ML estimates for materials that may not exist (not calculations)

When GeO2(100) (P4_2/mnm) on a CaMg2As2(10-11) (P-3m1) substrate is calculated with ML-r2SCAN+rVV10 (remark: this method failed a lab check), the ideal work of separation (W_sep) is 0.7 J/m^2.
We ran ML-r2SCAN+rVV10 on 4H SiC(10-10) on a Cr3Si(100) (Pm-3n) substrate (remark: this method failed a lab check) and found that its ideal work of separation (W_sep) is 4.1 J/m^2.
We ran ML-r2SCAN+rVV10 on R-3 MgTiO3(0001) on Pnma Sn2S3(001) (remark: this method failed a lab check) and found that its ideal work of separation (W_sep) is 0.4 J/m^2.
When Cmcm CaAg(010) on Fd-3m Ge(100) is calculated with ML-r2SCAN+rVV10 (remark: this method failed a lab check), the ideal work of separation (W_sep) is 1.8 J/m^2.
When Ga(001) (Cmce) on a CdSe(110) (F-43m) substrate is calculated with ML-r2SCAN+rVV10 (remark: this method failed a lab check), the ideal work of separation (W_sep) is 0.7 J/m^2.
We ran ML-r2SCAN+rVV10 on KTaO3(100) (Pm-3m) on a ZnTe(110) (F-43m) substrate (remark: this method failed a lab check) and found that its ideal work of separation (W_sep) is 0.4 J/m^2.
We ran ML-r2SCAN+rVV10 on MgF2(100) (P4_2/mnm) on a BaCO3(001) (Pnma) substrate (remark: this method failed a lab check) and found that its ideal work of separation (W_sep) is 0.4 J/m^2.
When Fm-3m Cu(110) on Fd-3m LuIr2(100), fit 3 is calculated with ML-r2SCAN+rVV10 (remark: this method failed a lab check), the ideal work of separation (W_sep) is 3.7 J/m^2.